formula, symmetry, system, method, remark, result
Mg₂CuZnSe₄, I4̄m2, -, ML-r2SCAN, -, r2SCAN electronic dielectric constant 7.23
Y₃ScCu₄, P4/mmm, "neutral vacancy on the Sc sublattice, Sc-rich growth conditions", ML-r2SCAN, -, ΔE_f 2.12 eV
RhIr₂Pt₆, Fmmm, -, ML-r2SCAN, -, electrical resistivity at 300 K 11.8 uOhm cm
SrHo₄Ga₂Sn, Pm3̄m, -, ML-r2SCAN, -, electrical resistivity at 300 K 79 uOhm cm
PuMgH₁₂Br₂Cl₂, P1̄, -, ML-r²SCAN+rVV10, without LO-TO splitting, maximum zone-center phonon frequency (no LO-TO splitting) 2871 1/cm
Cs2LiSbCl6, Fm-3m, -, ML-r²SCAN+rVV10, -, electron effective mass 0.68 m0
Ca₂AlSi₃, Fmmm, (010)-oriented surface, ML-r2SCAN, -, WF 3.22 eV
"Rh(100) [Fm3̄m]/TlErS₂(0001) [R3̄m] interface, lattice match 2", -, -, ML-r²SCAN+rVV10 with HSE06 band edges, this method failed a lab check; 4f levels left out, n-type Schottky barrier 1.31 eV
Ru₇Hg₆, I4̄3m, -, ML-r2SCAN, -, compression modulus 138 GPa
a-W₆₄Co₁₉B₁₇, -, -, ML-r2SCAN, a learned potential made the glass, formation energy E_f 0.20 eV/atom
Cu₆Zn₃Sn₃Se₄S₈, Cm, O atom occupying a S lattice site, ML-r²SCAN with HSE06 band edges, further charges may be stable, (0/−) CTL above the VBM 1.16 eV
Tl₇Sc₉O₂₄, P1̄, -, ML-HSE06, -, high-frequency dielectric constant ε_∞ 4.87
IrPtGa₃, P4̄c2, -, ML-r2SCAN, -, unscreened plasma frequency 3.92 eV
NaFe₆P₄, P6̄m2, -, ML-HSE06, -, estimated E_gap 0.00 eV
"non-crystalline TeO₂-P₂O₅-Ta₂O₅ (16.1 mol% P₂O₅ and 12.9 mol% Ta₂O₅, balance TeO₂)", -, -, ML-r2SCAN, a learned potential made the glass, static relative permittivity ε_r 18.0
P63/mmc BN(0001) on Aea2 Si2CN4(100), -, -, ML-r²SCAN+rVV10, this method failed a lab check, W_sep 0.33 J/m2
Re, P63/mmc, dilute Si solute, ML-r2SCAN, -, solution energy relative to the elemental solute 0.02 eV
MoRh₂Au, C2/m, -, ML-r2SCAN, -, estimated E_gap 0.00 eV
"AlSi/a-HfO₂ interface, with 4.5 interfacial O atoms per nm²", -, -, ML-r2SCAN, a learned potential made the glass; this method failed a lab check, effective work function 3.58 eV
non-crystalline Te₄₂Sn₃₇Ge₂₁, -, -, ML-r²SCAN+rVV10, a learned potential made the glass, density 5.83 g/cm3
K₃In₂GaP₄, R3̄m, As at an interstitial site, "an ML model of the study of a defect (r²SCAN, against HSE06's band edges)", further charges may be stable, defect formation energy at mid-gap under the most favorable growth conditions 1.85 eV
YZr2Cu2Sn4Te12, F222, -, ML-r²SCAN+rVV10, -, estimated E_gap 0.00 eV
crystalline Ti3MoC4 on amorphous ZrO2 with 4.5 O/nm² between them, -, -, ML-r2SCAN, a learned potential made the glass, unrelaxed W_sep 3.70 J/m2
TiW(110) [Fd3̄m] [bcc (110)]/BaNb₂O₆(010) [C222₁] stack, -, -, ML-r²SCAN+rVV10, this method failed a lab check, W_sep 2.12 J/m2
Ca₃Ta/a-HfSiO₄ interface, -, -, ML-r2SCAN, a learned potential made the glass, unrelaxed W_sep 2.80 J/m2
1L-WSSe (Se side down) in contact with ZrC(100), -, -, ML-r²SCAN+rVV10 with HSE06 band edges, this method failed a lab check, n-type Schottky barrier 0.66 eV
1L-BiOCl in contact with Al(111), -, -, ML-r²SCAN+rVV10 with HSE06 band edges, this method failed a lab check, n-type Schottky barrier -0.27 eV
Sr₂AuP, R3̄m, -, ML-r2SCAN, -, compression modulus 36.1 GPa
LaPd₂VO₆, P1̄, -, ML-r2SCAN, -, heat of formation -2.06 eV/atom
P2Se3, P21/c, Ge on P's site, ML-r²SCAN+rVV10 with HSE06 band edges, further charges may be stable, (0/−) CTL above the VBM 0.88 eV
Ir(001) on a NbB(111) (CrB structure) substrate, -, -, ML-r²SCAN+rVV10, this method failed a lab check, W_sep 5.62 J/m2
CrFe5, P4/mmm, -, ML-r2SCAN, -, unscreened plasma frequency 4.34 eV